Estimated by a model fitted to DFT

P42/nmc ZrO2(001) on Pna21 BiInO3(110); ML-r²SCAN+rVV10; interface separation energy 1.06 J/m2
PtS(112) on cubic C(111); ML-r²SCAN+rVV10; interface separation energy 3.02 J/m2
Pm-3m PdCu3(100) on Pm-3m ZrIr3(100); ML-r²SCAN+rVV10; interface separation energy 4.19 J/m2
Fd-3m Ge(111) on Pm-3m KMgF3(100); ML-r²SCAN+rVV10; interface separation energy 0.27 J/m2